Estimates, from a fitted model

compound | ML-estimated thermal conductivity [W/(m K)]
Sc0.18Yb1.82Ge2O7 is 3.78
platinic bromide is 1.39
Lu₇O₁₁Rb is 3.46
NaBiSeO is 0.92
CsLiCa₂Mn₃O₉ is 1.91
chalcopyrite BeGeP₂ is 53
SnSbSe3 is 0.82
BaSrZn4Sb4 is 1.31
La3Fe5O12 (Ia-3d) is 4.71
ZnGaInS₄ is 3.24
CuInB2 is 44.1
Sb2Pd6Rh (P-62m) is 13.4
GeSmPd is 8.1
DyCoSi₅ is 20.0
thulium tribromide is 1.31
YSbIr is 8.7
In₂Se₅ is 0.71
Fe₃Ag₂Br₁₁ is 1.14
AlGaHg₅Te₈ is 0.61
Cu₂H₃BrO₃ is 3.14
Ge₁.₆Sn₀.₄Sb₂Te₅ is 0.51
KAg₅O₃ is 1.04
Ag3GeP7 is 1.56
orthorhombic Li₂Ni₃O₄ (Fddd, No. 70) is 9.8